{"formula": "Au2Gd5Sb", "sg": "I4/mcm, No. 140", "xc": "ML-r2SCAN", "formation energy [eV per atom]": -0.84}
{"formula": "SnTl3", "sg": "P6_3/m, No. 176", "xc": "ML-r²SCAN+rVV10", "formation energy [eV per atom]": 0.04}